Estimated by a model fitted to DFT

| Formula | Theory | Work of separation [J/m²] |
|---|---|---|
| fcc Cu(100)/TaN(11-20) (P-6m2) stack | ML-estimated r²SCAN+rVV10 | 3.1 |
| orthorhombic Sr2Si(001)/hexagonal GaN(10-10) stack | ML-estimated r²SCAN+rVV10 | 1.51 |